These calculated values have been blurred a little, so none is exact.

The short answer is that the approximate HSE06 metastable trap depth Ec − Et (-3/-2) for the Si_B-B_N complex in h-boron nitride (remark: B_N–Si_B(-3) may not be converged) is about 0.2 eV.
In this work, the migration barrier in all three dimensions for Ag_i diffusion in indium(III) oxide (Ia-3, bixbyite, singly positive) at the approximate HSE06 level is about 1.1 eV.
What does approximate HSE06 + SOC give for the VBM of the first layer relative to the second layer of the junction between GaAs0.875P0.125 and Al0.375Ga0.625As0.5P0.5, coherently strained to (001)-oriented GaAs? about 0.3 eV.
For reference, the approximate HSE06 Eb ((La_Al–Zr_Al)^{+3} from La_Al^{+2} + Zr_Al^{+1}, positive if bound) for La on Al's site next to Zr on Al's site in α-Al2O3 (R-3c) is about -0.17 eV.
Approximate r2SCAN | the ZrO2–crystalline W3HfN4 interface (remark: a learned potential made the glass) | unrelaxed work of separation | about 1.95 J/m2
[approximate r2SCAN] The Eb ((Mg_Hf–Si_Hf)^{+1} from Mg_Hf^{0} + Si_Hf^{+1}, positive if bound) for Mg on Hf's site next to Si on Hf's site in monoclinic HfO2 (P21/c) (remark: the host may rearrange around Mg_Hf–Si_Hf(+1); a lower state of Mg_Hf–Si_Hf(+1) may be missing) is about 0.76 eV.
Entry for the F_i-Ge_Zr complex in m-zirconium dioxide (remark: Ge_Zr–F_i can rearrange into a lower defect): approximate HSE06 trap depth Ec − Et (-1/0) = about 3.36 eV.
Result for the Si0.5Ge0.5/Si(111) heterostructure with an interfacial Ge or Si atom replaced by Te (1.95 × 10¹⁴ atoms per square centimeter) (remark: the alloy is an ordered stand-in), approximate r2SCAN level, dopant energy at the interface relative to that in bulk Si0.5Ge0.5: -0.16 eV.
In this work, the metastable trap level Et − Ev (0/+1) for the Va_Sn-Va_O complex in rutile tin dioxide (P42/mnm) (remark: the host may rearrange around v_O–v_Sn(+1); v_O–v_Sn can rearrange into a lower defect) at the approximate r2SCAN level is 0.73 eV.
